Surrogate-model predictions

compound	method	remark	W_sep [J/m^2]
P63/mmc Zn(0001) on Pm-3m PrCd(111)	estimated r2SCAN+rVV10	-	1.81
Tc(0001)/ScNbO₄(110)	estimated r2SCAN+rVV10	this method failed a lab check: work of separation	1.54
CoGa(110)/Mo₂C(010)	estimated r2SCAN+rVV10	-	3.82
Pm-3m SrHg(111) on P213 RhSi(111)	estimated r2SCAN+rVV10	-	2.17
Rh₂S₃(001)/tetragonal GeO₂(110)	estimated r2SCAN+rVV10	-	0.92
Cmcm CrB(010) on Fm-3m MgSe(100)	estimated r2SCAN+rVV10	this method failed a lab check: work of separation	1.55
Fdd2 Ag2O3(010) on P42/nmc HfO2(001)	estimated r2SCAN+rVV10	-	1.71
Bi₂Ir₂O₇(100)/Nb₂B₃(010)	estimated r2SCAN+rVV10	-	4.11
PtS(101)/ZnP₂(001)	estimated r2SCAN+rVV10	-	1.22
Fd-3m Si(110) on Pm-3m Sr3BiN(110)	estimated r2SCAN+rVV10	-	1.5
MoC(101̄1)/TbZn(111)	estimated r2SCAN+rVV10	-	3.33
Pm-3m TiTc(110) on R-3m RbPrSe2(10-14)	estimated r2SCAN+rVV10	this method failed a lab check: work of separation	1.58
Pm-3m ZrRh3(111) on P63/mmc TaS2(0001)	estimated r2SCAN+rVV10	-	2.66
Pm-3m TbMg(110) on Pm-3m LaZn(110)	estimated r2SCAN+rVV10	-	2.01
Ti(101̄1)/VB₂(101̄1)	estimated r2SCAN+rVV10	-	4.96
CoGe(100)/Rb₂PtS₂(001)	estimated r2SCAN+rVV10	this method failed a lab check: work of separation	0.56
Pm-3m SrHg(110) on P-3m1 TiTe2(0001)	estimated r2SCAN+rVV10	-	1.17
Zn(0001) coating on Fe2P-structured Pd₂Si(101̄1)	estimated r2SCAN+rVV10	this method has passed no lab check, and failed one on pairs that react	2.13
Pnma Sr2Si(100) on P63mc CdS(11-20)	estimated r2SCAN+rVV10	-	1.56
Nb(110) on LaInO3(100) (orthorhombic perovskite structure)	estimated r2SCAN+rVV10	this method failed a lab check: a work of adhesion's change between two substrates	3
Hf₅Te₄(110)/CoSi₂(111)	estimated r2SCAN+rVV10	-	1.47
Co₂MnGe(110)/TiAlN₂(110) [rock salt (100)]	estimated r2SCAN+rVV10	-	2.47
CuPd(110) coating on orthorhombic perovskite-structured NaTaO₃(001)	estimated r2SCAN+rVV10	this method failed a lab check: a work of adhesion's change between two substrates	1.09
Si(100)/LaCuOS(001)	estimated r2SCAN+rVV10	-	2.31
Fm-3m K2Se(110) on R-3m AgScO2(0001)	estimated r2SCAN+rVV10	-	1.4
P4/nmm LaCuOS(001) on Fm-3m Mg2Sn(110)	estimated r2SCAN+rVV10	-	1.24
Fe₃Al(100)/VB(010)	estimated r2SCAN+rVV10	-	5.66
Cmmm Nb5B6(010) on Pnma Co2Si(100)	estimated r2SCAN+rVV10	-	5.97
ScPd₃(100)/Ba₂NF(101̄4)	estimated r2SCAN+rVV10	this method failed a lab check: work of separation	1.92
Sb(0001) coating on X2 oxyorthosilicate-structured Y₂SiO₅(001)	estimated r2SCAN+rVV10	this method failed a lab check: a work of adhesion's change between two substrates	0.39
Li(111)/Ir(111)	estimated r2SCAN+rVV10	-	3.26
Pnma NiGe(001) on Pnma Cr3C(001)	estimated r2SCAN+rVV10	-	4.74